Properties predicted by machine learning for materials that may not exist

Mo₂C(101)/MgTi₂O₅(001) contact by ML-r²SCAN+rVV10 with HSE06 band edges (remark: this method failed a lab check) => n-type SBH 0.66 eV
Ta₄AlC₃(0001)/CaB₂O₄(001) contact by ML-r²SCAN+rVV10 with HSE06 band edges (remark: this method failed a lab check) => n-type SBH 2.32 eV
Ti₅Si₄(001)/CdZnTe₂(001) [zincblende (100)] contact by ML-r²SCAN+rVV10 with HSE06 band edges (remark: this method failed a lab check) => n-type SBH 0.71 eV
hexagonal C(0001)/Sr₂TiO₄(001) contact by ML-r²SCAN+rVV10 with HSE06 band edges (remark: this method failed a lab check) => n-type SBH 2.80 eV
Zr₅Al₃C(101̄1)/YOF(0001) contact by ML-r²SCAN+rVV10 with HSE06 band edges (remark: this method failed a lab check) => n-type SBH 1.90 eV
AlB2-type YSi₂(101̄1)/AgInTe₂(110) contact by ML-r²SCAN+rVV10 with HSE06 band edges (remark: this method failed a lab check) => n-type SBH 0.10 eV
Fm-3m NiSi2(111) on Pnma CaSc2O4(100), fit 4 by ML-r²SCAN+rVV10 with HSE06 band edges (remark: this method failed a lab check) => n-type SBH 1.87 eV
FePt(001)/InAs(110) contact by ML-r²SCAN+rVV10 with HSE06 band edges (remark: this method failed a lab check) => n-type SBH -0.45 eV
Ag(111)/orthorhombic CsPbBr₃(010) contact, coincidence cell 2 by ML-r²SCAN+rVV10 with HSE06 band edges (remark: this method failed a lab check) => n-type SBH 0.51 eV
CuAl(001)/AlN(101̄0) contact by ML-r²SCAN+rVV10 with HSE06 band edges (remark: this method failed a lab check) => n-type SBH 2.77 eV
La₂BiO₂(101)/BAs(110) contact by ML-r²SCAN+rVV10 with HSE06 band edges (remark: this method failed a lab check) => n-type SBH 1.18 eV
HfN(100)/Ba₂TiO₄(010) contact by ML-r²SCAN+rVV10 with HSE06 band edges (remark: this method failed a lab check) => n-type SBH 1.16 eV
IrO₂(100)/cubic ZnS(110) contact, coincidence cell 2 by ML-r²SCAN+rVV10 with HSE06 band edges (remark: this method failed a lab check) => n-type SBH 2.00 eV
Li(100)/Th₂N₂Te(103) contact by ML-r²SCAN+rVV10 with HSE06 band edges (remark: this method failed a lab check) => n-type SBH 0.35 eV
Sb(0001)/Ba₂ZnAs₂(010) contact by ML-r²SCAN+rVV10 with HSE06 band edges (remark: this method failed a lab check) => n-type SBH 0.72 eV
Hf(0001)/Sr₂PdO₃(001) contact by ML-r²SCAN+rVV10 with HSE06 band edges (remark: this method failed a lab check) => n-type SBH 0.51 eV
LaBi(100)/AlGaN₂(010) [wurtzite (10-10)] contact by ML-r²SCAN+rVV10 with HSE06 band edges (remark: this method failed a lab check) => n-type SBH 1.93 eV
Fm-3m TiN(100) on R3m MoS2(0001) by ML-r²SCAN+rVV10 with HSE06 band edges (remark: this method failed a lab check) => n-type SBH 0.29 eV
TbZn(100)/SrY₂O₄(001) contact by ML-r²SCAN+rVV10 with HSE06 band edges (remark: this method failed a lab check; 4f levels left out) => n-type SBH 0.77 eV
Cu(100)/ZnPtF₆(011̄2) contact by ML-r²SCAN+rVV10 with HSE06 band edges (remark: this method failed a lab check) => n-type SBH 0.93 eV
Ti₈C₅(0001)/cubic ZnS(110) contact by ML-r²SCAN+rVV10 with HSE06 band edges (remark: this method failed a lab check) => n-type SBH 0.70 eV
Nb₃Sn(110)/c-BN(110) contact by ML-r²SCAN+rVV10 with HSE06 band edges (remark: this method failed a lab check) => n-type SBH 3.03 eV
P-6m2 ZrTe(11-20) on P213 RuSi(110) by ML-r²SCAN+rVV10 with HSE06 band edges (remark: this method failed a lab check) => n-type SBH 0.39 eV
TiAl(110)/BaHfN₂(001) contact by ML-r²SCAN+rVV10 with HSE06 band edges (remark: this method failed a lab check) => n-type SBH 0.15 eV